{"formula": "Ni9Cu3Zn4N4 (nickel copper zinc nitride)", "sg": "Pm-3m, No. 221", "xc": "ML-r2SCAN", "bulk modulus K [GPa]": 197}
{"formula": "Sr-Ni-Rh-Ga compound SrNiRhGa2", "sg": "P4/nmm, No. 129", "xc": "ML-r2SCAN", "bulk modulus K [GPa]": 95}
{"formula": "Pd2TiSi (palladium titanium silicide)", "sg": "Im-3, No. 204", "xc": "ML-r2SCAN", "bulk modulus K [GPa]": 178}
{"formula": "ordered Ga0.75Al0.25Te0.25Se0.75", "sg": "P3m1, No. 156", "xc": "ML-r2SCAN+D4", "bulk modulus K [GPa]": 26.8}